Estimates for ideal, clean interfaces

* P21/c Co2Al9(001) on Pm-3m CuAu3(100): ML-r²SCAN+rVV10 work of separation (WoS) 3.69 J/m^2
* Ce(001) in contact with Na$_2$O(110): ML-r²SCAN+rVV10 (remark: this method failed a lab check: a work of adhesion's change between two substrates) interfacial cleavage energy 1.55 J/m^2
* Pb(001) in contact with MgTiO$_3$(10$\bar{1}$4): ML-r²SCAN+rVV10 (remark: this method failed a lab check: a work of adhesion's change between two substrates) interfacial cleavage energy 0.41 J/m^2
* Pm$\bar{3}$n V$_3$Si(100)/R$\bar{3}$m NaYS$_2$(0001) stack: ML-r²SCAN+rVV10 (remark: this method failed a lab check: work of separation) work of separation (WoS) 0.87 J/m^2
* Im$\bar{3}$m Nb(110)/Fddd TiGe$_2$(010) stack: ML-r²SCAN+rVV10 work of separation (WoS) 3.54 J/m^2
* I4$_1$/amd Sn(100)/F$\bar{4}$3m NiMnSb(110) stack: ML-r²SCAN+rVV10 work of separation (WoS) 1.51 J/m^2
* P$\bar{3}$m1 Ba$_5$Ta$_4$O$_{15}$(0001)/P6$_3$/mmc LiNbO$_2$(0001) stack: ML-r²SCAN+rVV10 work of separation (WoS) 1.82 J/m^2
* P2$_1$3 CoSi(100)/Fm$\bar{3}$m Ag(100) stack: ML-r²SCAN+rVV10 work of separation (WoS) 2.24 J/m^2